Estimated by a model fitted to DFT

At the surrogate HSE06 level, Ni on Ge's site next to interstitial N in diamond-cubic Ge [Fd-3m] shows a binding energy of the pair in charge state +1 of 1.05 eV.
According to ML-estimated HSE06, one Be atom in an interstitial position directly beside an interstitial F atom in diamond has a binding energy with pair and constituents neutral of 5.37 eV.
According to surrogate HSE06, a complex of a beryllium atom occupying an aluminum site and tin at an aluminum site in wurtzite AlN [P63mc] has a pair binding energy (Be_Al(-1) + Sn_Al(-1) → Be_Al–Sn_Al(-2)) of -0.17 eV.
According to ML-HSE06, Se at a Sb site paired with Zn substituting for Ga in zinc-blende GaSb [F-43m] has a pair binding energy (Se_Sb(+1) + Zn_Ga(-1) → Se_Sb–Zn_Ga(0)) of 0.47 eV.
According to ML-HSE06, the F_O-C_i complex in A-La2O3 has a stabilization energy of the pair in F_O(+1) + C_i(-2) → F_O–C_i(-1) of 0.64 eV.
According to ML-HSE06, a nearest-neighbor pair of S at a C site and Cl replacing a C atom in 3C-SiC [F-43m] has a binding energy of the +3 complex of -0.68 eV.
At the ML-HSE06 level, Ba on Zr's site next to Cl on O's site in monoclinic ZrO2 shows a binding energy at E_F = the host's own trapped hole's level of 0.6 eV.
According to ML-HSE06, the B_Zn-N_O complex in InGaZnO4 [P2/m] (an ordered alloy) has an association energy for B_Zn(+1) + N_O(+5) → B_Zn–N_O(+6) of -0.23 eV.
At the surrogate HSE06 level, Hf on Ca's site next to Ti on Ca's site in fluorite CaF2 shows a binding energy for Hf_Ca(0) + Ti_Ca(0) → Hf_Ca–Ti_Ca(0) of 0.58 eV.
According to estimated HSE06, a hydrogen atom at an interstitial site beside substitutional lanthanum on the zinc sublattice in zinc-blende ZnS [F-43m] has an association energy for La_Zn(+1) + H_i(-1) → La_Zn–H_i(0) of 0.88 eV.
At the ML-predicted HSE level, interstitial Co next to interstitial vanadium (V, which isn't a vacancy) in wurtzite GaN [P63mc] shows an association energy (positive means attraction) for (Co_i-vanadium_i)^•••• from Co_i^•• + vanadium_i^•• of -1.08 eV.
At the surrogate HSE06 level, the nearest-neighbour pair of the Cl-on-O substitution and one S atom in place of a host O atom in α-Al2O3 shows a binding energy (positive if they attract) (between neutral defects) of 0.43 eV.
According to ML-HSE06, a missing Zn atom beside a Mg atom occupying a Zn site in ZnTe [F-43m] has a binding energy with the Fermi level at the valence band's top of 0.21 eV.
According to ML-estimated HSE06, the 1NN complex of Nb occupying one Hf site with Y substituting for Hf in polar orthorhombic HfO2 has a binding energy (positive if they attract) (Nb_Hf(-1) + Y_Hf(-1) → Nb_Hf–Y_Hf(-2)) of -0.11 eV.
According to ML-predicted HSE06, an I atom occupying a N site beside a F atom occupying a N site in orthorhombic Si2N2O has a binding energy with pair and constituents neutral of 1.26 eV.
At the ML-predicted HSE06 level, interstitial Cu next to interstitial N in alpha-quartz SiO2 shows an energy lowering upon pairing, Cu_i(+2) + N_i(+1) → Cu_i–N_i(+3) of -1.8 eV.
At the ML-estimated HSE06 level, interstitial Cu next to interstitial O in silicon shows a binding energy (positive if they attract) (Fermi level at the valence band's top) of 0.28 eV.
According to ML-predicted HSE06, a complex of a germanium atom occupying a magnesium site and tin replacing a magnesium atom in rock-salt MgO has a complex binding energy, Ge_Mg(0) + Sn_Mg(0) → Ge_Mg–Sn_Mg(0) of 0.62 eV.
At the ML-HSE06 level, a nearest-neighbor pair of a Li interstitial and I on the O site in tetragonal GeO2 shows a charge-neutral pair binding energy of -0.12 eV.
According to estimated HSE06, the Fe_Cu-W_Cu pair in cuprite Cu2O has a binding energy (Fermi level at the valence band's top) of -0.37 eV.
At the ML-predicted HSE06 level, the Ge_Zr-F_i pair in HfZrO4 [Pc] (an ordered alloy) shows a binding energy (positive if they attract) (Fermi level at the conduction band's bottom) of 0.21 eV.
According to ML-predicted HSE06, Ga replacing a Si atom next to a K atom at an interstitial site in β-Si3N4 has a binding energy of the neutral pair of 5.71 eV.
At the ML-estimated HSE06 level, one B atom in place of a host Be atom directly beside a single Na interstitial in wurtzite BeO [P63mc] shows a binding energy of the 0 complex of 1.83 eV.
At the ML-HSE06 level, Nb on Ga's site next to interstitial H in cubic GaAs shows a binding energy (positive if they attract) (Fermi level at the valence band's top) of -0.36 eV.